Surrogate-model predictions

m-hafnium oxide, N in an interstitial position next to F in an interstitial position (N(i)–F(i))
functional: ML-predicted HSE06
pairing energy (positive if bound) for neutral pair from neutral constituents: 2.26 eV